{"formula": "CaMn(SeO4)2", "sg": "R-3, rhombohedral", "xc": "ML-r²SCAN+U", "vibrational Helmholtz energy A_vib at 50 K [meV per atom]": 69.8}